{"formula": "tetragonal Sr₄As₂Te", "sg": "I-42d, No. 122", "case": "evaluated at temperature T = 300 K", "xc": "ML-r2SCAN+rVV10", "wavenumber below which vibrational modes carry 50% of the heat current [cm^-1]": 43.6}